A fitted model's guesses

With ML-HSE06, we obtain for Tl2PtO4 (Pnma) an electronic contribution to the dielectric constant of 7.81.
With ML-r²SCAN with HSE06 band edges, we obtain for a vacancy on the Ni sublattice in NiBi2O4 (Fd-3m, No. 227) (in the growth that favours it most) (remark: further charges may be stable) an energy of defect formation with the Fermi level at the gap centre of 0.60 eV.